Estimates for ideal, clean interfaces

hexagonal Ru (10$\bar{1}$1)/cubic GeTe (111) interface by ML-r2SCAN+rVV10 (remark: this method failed a lab check: work of separation) → work of separation (WoS) 2.78 J/m2